Estimated by a model fitted to DFT

{"formula": "bcc Ta (110)/β-W (100) junction", "xc": "ML-predicted r²SCAN+rVV10", "separation work [J m-2]": 5.67}
{"formula": "γ′-Cu3Al (100)/trigonal CaI2 (0001) junction", "xc": "ML-predicted r²SCAN+rVV10", "remark": "this method failed a lab check: work of separation", "separation work [J m-2]": 0.24}
{"formula": "Fd-3m ZnFe2O4(100) on Pnma YCuS2(100)", "xc": "ML-predicted r²SCAN+rVV10", "separation work [J m-2]": 1.25}
{"formula": "cubic La (100)/orthorhombic SrHfO3 (010) junction", "xc": "ML-predicted r²SCAN+rVV10", "remark": "this method failed a lab check: work of separation", "separation work [J m-2]": 1.57}
{"formula": "hexagonal Sc2O2S (0001)/orthorhombic KAuO2 (011) junction", "xc": "ML-predicted r²SCAN+rVV10", "separation work [J m-2]": 0.73}
{"formula": "monoclinic Pt3Si (110)/trigonal Ti2O (10-10) junction", "xc": "ML-predicted r²SCAN+rVV10", "separation work [J m-2]": 5.31}
{"formula": "Pm-3m NbIr3(110) on Fd-3m YPt2(100)", "xc": "ML-predicted r²SCAN+rVV10", "separation work [J m-2]": 4.21}
{"formula": "cubic ScPt (110)/hexagonal YB2 (11-20) junction", "xc": "ML-predicted r²SCAN+rVV10", "separation work [J m-2]": 2.59}
{"formula": "rhombohedral As (0001)/marcasite-type CuSe2 (010) junction", "xc": "ML-predicted r²SCAN+rVV10", "separation work [J m-2]": 0.34}
{"formula": "Fm-3m SnTe(110) on Pm-3m Sr3BiN(110)", "xc": "ML-predicted r²SCAN+rVV10", "separation work [J m-2]": 0.71}
{"formula": "cubic MgPd (110)/rhombohedral Ca2AsI (0001) junction", "xc": "ML-predicted r²SCAN+rVV10", "remark": "this method failed a lab check: work of separation", "separation work [J m-2]": 0.33}
{"formula": "P4/mmm CuAu(001) on P-3m1 Ti2O(10-10)", "xc": "ML-predicted r²SCAN+rVV10", "separation work [J m-2]": 4.19}